Learned estimates of DFT results (not calculations):

[ML-r2SCAN] Pt2Ir3V3 (space group Immm, no. 71): energy of formation = -0.53 eV/atom
[ML-r²SCAN+U] W2Ni3ZnO7 (space group Pbcn, no. 60): energy of formation = -1.48 eV/atom
[ML-r2SCAN] BiAgSeO6 (space group P-1, no. 2): energy of formation = -0.65 eV/atom
[ML-r2SCAN] GaK2BO4 (space group Pc, no. 7): energy of formation = -2.23 eV/atom
[ML-r2SCAN] Ni4La2GeAs3 (space group R3m, no. 160): energy of formation = -0.85 eV/atom
[ML-HSEsol] MgCdSc(OH)S3 (space group R-3m): energy of formation = -1.62 eV/atom
[ML-HSE06] YThRuO5 (space group P21/c): energy of formation = -2.83 eV/atom
[ML-r²SCAN+rVV10] Sc2CaS4 (space group Imma, no. 74): energy of formation = -2.26 eV/atom